Calculated results with some random noise added

* B4 ZnO, Cu_Zn-V_Zn complex: approximate HSE06 transition level above valence band (-1/-2) 1.08 eV
* 2H-MoS2 [P63/mmc], O substituting for S and a vacancy on the Mo sublattice side by side: approximate HSE06 location of ε(0/-1) above the valence band edge -0.25 eV
* monoclinic ZrO2 [P21/c], Nb on the Zr sublattice adjacent to one Ge atom in place of a host Zr atom: approximate HSE06 ε(+2/+1) above the valence band maximum 0.14 eV
* zircon, ZrSiO4, P_Si-V_Zr complex: approximate HSE06 (remark: the host may rearrange around P_Si–v_Zr(+2); a lower state of P_Si–v_Zr(+2) may be missing; the host may rearrange around P_Si–v_Zr(+1); P_Si–v_Zr can rearrange into a lower defect) +2/+1 ionization level above the VBM 0.33 eV
* bixbyite In2O3, one Sn atom in place of a host In atom directly beside a vacancy left by a missing O atom: approximate HSE06 transition level above valence band (+3/+1) 2.85 eV
* HfZrO4 [Pc], Sr on the Hf sublattice and La at a site normally held by Hf side by side, an ordered alloy: approximate HSE06 (remark: the host may rearrange around La_Hf–Sr_Hf(-1)) thermodynamic 0/-1 level above the valence band 1.5 eV
* beta-Si3N4, Si substituting for N and Al occupying one Si site on neighbouring sites: approximate HSE06 (remark: Al_Si–Si_N(+4) may not be converged) +4/+2 level relative to the VBM 1.07 eV
* BN [F-43m], N vacancy beside Mg replacing a B atom: approximate HSE06 transition level above valence band (0/-1) 4.6 eV
* zinc-blende GaAs [F-43m], Ga replacing an As atom paired with an In_Ga substitution: approximate HSE06 -1/-2 charge-state transition energy above the VBM 0.92 eV
* alpha-Al2O3 [R-3c], vacant Al site beside Hf in place of one Al atom: approximate HSE06 location of ε(+1/0) above the valence band edge 1.15 eV
* wurtzite AlN [P63mc], Ge_Al-S_N pair: approximate HSE06 energy of the 0/-1 transition above the valence band top 5 eV
* C-type Sc2O3, Si on the Sc site beside Mg in place of one Sc atom: approximate HSE06 ε(0/-2) above the valence band maximum 4.88 eV
* orthorhombic Si2N2O, F on the O site next to P at a Si site: approximate HSE06 +1/0 level relative to the VBM 1.81 eV
* bixbyite Y2O3, O_i interstitial: approximate HSE06 ε(+1/0) − E_V 1.44 eV
* monoclinic HfO2, Ca on Hf's site next to La on Hf's site: approximate HSE06 (remark: the host may rearrange around Ca_Hf–La_Hf(0); the host may rearrange around Ca_Hf–La_Hf(-1)) 0/-1 charge-state transition energy above the VBM 0.43 eV
* silicon, complex of substitutional Ga on the Si sublattice and In replacing a Si atom: approximate HSE06 ε(-1/-2) referenced to the valence band edge 1.16 eV
* In0.5Ga0.5As, with In and Ga in alternate (001) planes (the real alloy is mostly random), Zn atom occupying a Ga site beside C replacing an As atom: approximate HSE06 (remark: at or just beyond a band edge in HSE06) -1/-2 charge-state transition energy above the VBM -0.33 eV
* CaF2 [Fm-3m], La_Ca-Y_Ca complex: approximate HSE06 (remark: the host may rearrange around La_Ca–Y_Ca(0)) ε(+1/0) referenced to the valence band edge 7.85 eV
* 4H-SiC [P63mc], extra F atom between lattice sites with As at a site normally held by Si as its nearest neighbour: approximate HSE06 ε(+2/0) referenced to the valence band edge 1.07 eV
* bulk 2H-WS2, nearest-neighbour configuration of the S monovacancy and one Re atom in place of a host W atom: approximate HSE06 location of ε(+1/0) above the valence band edge -0.36 eV
* wurtzite GaN [P63mc], nearest-neighbour configuration of one C atom in place of a host N atom and P on the N sublattice: approximate HSE06 thermodynamic 0/-1 level above the valence band 1.06 eV
* rhombohedral LaAlO3, vacant O site with one F atom in place of a host O atom as its nearest neighbour: approximate HSE06 ε(+3/+2) − E_V 3.51 eV
* rutile (TiO2), aluminum replacing a titanium atom paired with niobium on the titanium site: approximate HSE06 (remark: sensitive to the host's soft mode) transition level above valence band (+2/+1) 0.74 eV
* HfSiO4 [I41/amd], P replacing a Si atom: approximate HSE06 (remark: some electrons of P_Si(-3) may be the host's own) -1/-3 level relative to the VBM 6.38 eV